Estimated by a model fitted to DFT

## PdSe₂ (001) (Pbca) on top of SrO (100) (Fm3̄m)
ML-r2SCAN+rVV10 results
ideal work of separation (W_sep): 0.52 J m⁻²

## R-3m KLaTe2(10-11) on P42/mnm MgF2(101)
ML-r2SCAN+rVV10 results
ideal work of separation (W_sep): 0.38 J m⁻²